# Surrogate-model predictions for possibly hypothetical materials

| Crystal | Theory | Remark | Interfacial work of separation [J m-2] |
|---|---|---|---|
| Cu(111) on YF3(001) (β-YF3 structure) | ML-r2SCAN+rVV10 | this method failed a lab check | 0.59 |
| Rh(001) on top of B-terminated ZrB₂(0001) | ML-r2SCAN+rVV10 | this method failed a lab check | 5.79 |
| Co(0001) on top of VSi-terminated V₃Si(001) | ML-r2SCAN+rVV10 | this method failed a lab check | 4.42 |
| Re(0001) on top of Co-terminated CoSi(111) | ML-r2SCAN+rVV10 | this method failed a lab check | 4.33 |
| Ru(0001) on top of Ti-terminated Ti₅Si₃(0001) | ML-r2SCAN+rVV10 | this method failed a lab check | 4.52 |
| Pb(111) on top of ThO₂(111) | ML-r2SCAN+rVV10 | this method failed a lab check | 0.46 |
| Fe(110) on top of Sn-terminated SrSnO₃(010) | ML-r2SCAN+rVV10 | this method failed a lab check | 2.49 |
| Ru(0001) on top of Ti-terminated PbTiO₃(100) | ML-r2SCAN+rVV10 | this method failed a lab check | 1.96 |
| Zr(0001) on top of graphite-type C(0001) | ML-r2SCAN+rVV10 | this method failed a lab check | 1.86 |
| Sn(100) on NaTaO3(001) (orthorhombic perovskite structure) | ML-r2SCAN+rVV10 | this method failed a lab check | 0.53 |
| Al₃Sc(111) on top of Nb₂O₅(110) | ML-r2SCAN+rVV10 | this method failed a lab check | 1.39 |
| TiN(001) on top of LaScO₃(100) | ML-r2SCAN+rVV10 | this method failed a lab check | 1.30 |